ML estimates for known or invented materials

SnLu₂CuO₅ (#62) by ML-DFT-HSE06 -> predicted band gap 2.06 eV
Pm-3m RuAl(111) on Fm-3m LiBr(100) by ML-r²SCAN+rVV10 (remark: this method failed a lab check) -> work of separation 0.82 J/m²
Y4TeSeO4 (P21) by ML-DFT-r2SCAN -> hole mass 0.71 m_e
two-layer Mn₂NiSe₄ slab by ML-r²SCAN+rVV10 (remark: this method failed a lab check) -> work of separation 0.471 J/m²